Estimates, from a fitted model

For each compound: ML-estimated coefficient of thermal conductivity [W/(m K)]; ML-estimated melting temperature [K]
Tb3S0.1Se3.9 1.8 2000
LiGdTi2O6 (R-3c, rhombohedral) 2.3 1819
SrFCl0.9Br0.1 1.6 1251
Ge(OH)Cl 1.9 390
Cs4Pr2LiC2F3 0.72 983
SnCuS2 1.5 920
Sr2Si0.98Ge0.02O4 1.9 2118
AgSe 2.3 867
DyCoSb 2.2 1703
Co0.7Mn2.3O4 3.9 1730
Sr2Si0.83Ge0.17 0.8 1403
LiSb0.9Bi0.1Se2 (C2/c) 0.9 958
Ni2GeSe 14 1058
TmSSb 14 1722
GeIrO4 19 1523
Tl3As0.95Sb0.05Se3 0.32 577
Sr3Ga2P4 (C2/c, monoclinic) 2.3 1535
KPd2Cl5 1.5 645
H7SnI3O4 (P21/c, monoclinic) 1.3 496
Li0.1Ni0.9O 13 1942
Cs3Zr7CCl20 0.8 923
Nb2PdS6 13 1448
Ho4Ga2Mo8Se2S31 1.7 1209
Nb3CuAgO9 1.7 1514
AgRhF4 1.7 925
MoSiTe3 1.7 1111
Ho3SbO7 1.7 2353
Nd3VO7 1.3 2045
MnBiCl2N (Cmcm) 1.4 953
ZnHg3(SeBr2)2 0.35 712
LuH18C3Se3O18F9 1.0 418
YSSb (F-43m, cubic) 14 1734